Surrogate-model predictions

estimated r2SCAN+rVV10 run on LaMg(110) on top of Li(100) finished: W_sep = 1.1 J/m^2
estimated r2SCAN+rVV10 run on hexagonal NbN(10-10) on top of RuSb₂(010) (remark: this method failed a lab check: work of separation) finished: W_sep = 0.9 J/m^2
estimated r2SCAN+rVV10 run on Ag(001) on HfO2(001) (tetragonal zirconia structure) (remark: this method failed a lab check: a work of adhesion's change between two substrates) finished: W_sep = 0.7 J/m^2
estimated r2SCAN+rVV10 run on Zr₃Ge(100) on top of FeP₂(101) (remark: this method failed a lab check: work of separation) finished: W_sep = 4.3 J/m^2
estimated r2SCAN+rVV10 run on Pr₂O₂Te(101) on top of CaSO₄(100) finished: W_sep = 0.5 J/m^2
estimated r2SCAN+rVV10 run on Nb(100) on top of Ba₂ZnSb₂(010) (remark: this method failed a lab check: work of separation) finished: W_sep = 1.2 J/m^2
estimated r2SCAN+rVV10 run on Au(111)/Sr-terminated SrMoO₃(001) (cubic perovskite type) (remark: this method has passed no lab check, and failed one on pairs that react) finished: W_sep = 1.4 J/m^2
estimated r2SCAN+rVV10 run on Ti₃AlC(100) on top of Pt₂Si(100) finished: W_sep = 3.5 J/m^2